ML estimates for real and hypothetical materials.

crystal  theory  remark  predicted E_Tauc [eV]
amorphous As66Ga21Ge13  ML-r2SCAN with HSE06's shift  a learned potential made the glass; this method failed a lab check  0.96
amorphous Si75Ca15Zn10 oxide  ML-r2SCAN with HSE06's shift  a learned potential made the glass; this method failed a lab check  5.96
amorphous Ge27As26In26Se21  ML-r2SCAN with HSE06's shift  a learned potential made the glass; this method failed a lab check  0.46
amorphous Zr75B25 oxynitride with 30% N  ML-r2SCAN with HSE06's shift  a learned potential made the glass; this method failed a lab check  3.58
amorphous As45S33Te22  ML-r2SCAN with HSE06's shift  a learned potential made the glass; this method failed a lab check  1.14
amorphous ZnO-SiO2-B2O3 (molar ratio 43.8:37.9:18.3)  ML-r2SCAN with HSE06's shift  a learned potential made the glass; this method failed a lab check  4.68
amorphous Zr0.44Hf0.41Sc0.15O1.45N0.32  ML-r2SCAN with HSE06's shift  a learned potential made the glass; this method failed a lab check  3.79
amorphous As37Te35S17Sb11  ML-r2SCAN with HSE06's shift  a learned potential made the glass; this method failed a lab check  0.85
amorphous Ta67Nb21Ge12 oxide  ML-r2SCAN with HSE06's shift  a learned potential made the glass; this method failed a lab check  4.48
amorphous Pb50Fe20Al18W12 oxide  ML-r2SCAN with HSE06's shift  a learned potential made the glass; this method failed a lab check  3.36
amorphous Al2O3-Y2O3-B2O3 (25 mol% Y2O3 and 23 mol% B2O3, balance Al2O3)  ML-r2SCAN with HSE06's shift  a learned potential made the glass; this method failed a lab check  6.16
amorphous Al54Hf24Si22 oxynitride with 55% N  ML-r2SCAN with HSE06's shift  a learned potential made the glass; this method failed a lab check  4.04
amorphous Mo50Hf40Si10 oxide  ML-r2SCAN with HSE06's shift  a learned potential made the glass; this method failed a lab check  4.07
amorphous TiO2-ZrO2 (41 mol% ZrO2, balance TiO2)  ML-r2SCAN with HSE06's shift  a learned potential made the glass; this method failed a lab check  4.16
amorphous P48Al30Ca22 oxide  ML-r2SCAN with HSE06's shift  a learned potential made the glass; this method failed a lab check  7.15
amorphous MgO/Al2O3-doped SiO2 (15.4 mol% MgO and 2.6 mol% Al2O3)  ML-r2SCAN with HSE06's shift  a learned potential made the glass; this method failed a lab check  6.78
amorphous S35In33Ge32  ML-r2SCAN with HSE06's shift  a learned potential made the glass; this method failed a lab check  0.44
amorphous S84P16  ML-r2SCAN with HSE06's shift  a learned potential made the glass; this method failed a lab check  2.60
amorphous Ta58Fe42 oxide  ML-r2SCAN with HSE06's shift  a learned potential made the glass; this method failed a lab check  4.31
amorphous Ge36Te37Ga27  ML-r2SCAN with HSE06's shift  a learned potential made the glass; this method failed a lab check  0.66
amorphous K13S87  ML-r2SCAN with HSE06's shift  a learned potential made the glass; this method failed a lab check  2.45
amorphous La2O3-Ta2O5-Y2O3 (molar ratio 60:23:17)  ML-r2SCAN with HSE06's shift  a learned potential made the glass; this method failed a lab check  5.11
amorphous W46Hf35Ga19 oxide  ML-r2SCAN with HSE06's shift  a learned potential made the glass; this method failed a lab check  4.21
amorphous Si0.37Al0.33Hf0.3O1.55N0.19  ML-r2SCAN with HSE06's shift  a learned potential made the glass; this method failed a lab check  5.10
amorphous Ti61Zr39 oxide  ML-r2SCAN with HSE06's shift  a learned potential made the glass; this method failed a lab check  4.15
amorphous Ti45Nb34Bi13Si8 oxide  ML-r2SCAN with HSE06's shift  a learned potential made the glass; this method failed a lab check  3.99
amorphous BaO-doped TeO2 (15 mol% BaO)  ML-r2SCAN with HSE06's shift  a learned potential made the glass; this method failed a lab check  3.62
amorphous Ta2O5-ZrO2-La2O3 (molar ratio 36.5:54:9.5)  ML-r2SCAN with HSE06's shift  a learned potential made the glass; this method failed a lab check  4.86
amorphous La2O3-ZrO2-SiO2 (molar ratio 55:27.9:17.1)  ML-r2SCAN with HSE06's shift  a learned potential made the glass; this method failed a lab check  5.23
amorphous Si70Ba17Te13 oxynitride with 34% N  ML-r2SCAN with HSE06's shift  a learned potential made the glass; this method failed a lab check  3.98
amorphous Mg32Se29S28Sb11  ML-r2SCAN with HSE06's shift  a learned potential made the glass; this method failed a lab check  2.26
amorphous Sn15Te65S20  ML-r2SCAN with HSE06's shift  a learned potential made the glass; this method failed a lab check  0.43